Properties predicted by machine learning for known or invented materials:

When the Li (110)/SiC (11−20) (4H type) interface is calculated with ML-r²SCAN+rVV10 (remark: this method failed a lab check), the work of separation is 2.25 J/m².
We ran ML-r²SCAN+rVV10 on CuPd(110) on BaO-ended BaTiO3(001) (cubic perovskite structure) (remark: this method failed a lab check) and found that its work of separation is 0.82 J/m².